KAg2RhF6 in R-3; ML-r2SCAN shifted to the HSE06 gap; refractive index at 589 nm: 1.66
Sc4Se3SCl4 in Cmm2; ML-r2SCAN shifted to the HSE06 gap; refractive index at 589 nm: 2.54
Co(TeO<sub>4</sub>)F in P-1; ML-r2SCAN+U shifted to the HSE06 gap; refractive index at 589 nm: 2.19
CsRb2TlF4 in P2/m; ML-r2SCAN+rVV10 shifted to the HSE06 gap; refractive index at 589 nm: 1.63